| Crystal | Symmetry | Method | Remark | Result |
|---|---|---|---|---|
| Co2SnTeTi2 | #115 | ML-r2SCAN+rVV10 | - | formation enthalpy -0.55 eV/atom |
| Ni3Mn on amorphous ZrO2 | - | ML-DFT (r2SCAN) | a learned potential made the glass | unrelaxed W_sep 1.88 J m-2 |
| AgTaO3/PbTiO3 on BiAl0.5Sc0.5O3(001) | - | an ML model of a dielectric-dependent hybrid + SOC | this method failed a lab check | valence band offset of the first layer with respect to the second layer -0.50 eV |
| amorphous As44Al30Y26 oxide | - | ML-DFT (r2SCAN) | a learned potential made the glass | E_form -2.78 eV/atom |